Calculated results with some random noise added

When F substituting for O immediately neighbouring a single Sr atom replacing Hf in polar orthorhombic HfO2 is calculated with approximate HSE06 (remark: the host may rearrange around F_O–Sr_Hf(+1)), the binding energy of the pair in charge state +1 is 0.79 eV.